silicon yttrium lanthanum oxynitride glass (Y/(Si+Y+La) = 0.42, La/(Si+Y+La) = 0.13, N/(N+O) = 0.19) was studied in an ML model of a learned potential, where its density (d) equals 4.38 g cm⁻³.

TiCd2O4 [I4/mmm] was studied in ML-r2SCAN, where its electronic part of the relative permittivity (ε_el) equals 5.78.

Cadmium vacancy migration in CdS [F-43m] (ion charge: 2, path: the easiest) was studied in ML-r²SCAN on a learned potential's paths, where its diffusion energy barrier equals 0.91 eV.

The (110) surface of Rh5Ga6 [Immm] was studied in ML-r2SCAN, where its E_vac − E_F equals 4.71 eV.